# ML estimates for real and hypothetical materials

SrNi2Ge2 (No. 139) | ML-DFT (r2SCAN) | heat of formation -0.52 eV per atom
Na7Ca2Ti14Sn8Pd (No. 121) | ML-DFT (r2SCAN) | Drude plasma frequency 1.25 eV